Output of a DFT surrogate for possibly hypothetical materials (not simulated directly):

Calculations on the KF(100) [Fm3̄m]/CaMgC₂O₆(101̄4) [R3̄] interface with ML-r2SCAN+rVV10 (remark: this method failed a lab check) yield a work of separation of 0.45 J m⁻².
With ML-DFT (r2SCAN), we obtain for the (10-10) surface of La3MnTlSe7 [P63] (from the bulk band edges) an ionization energy of 5.13 eV.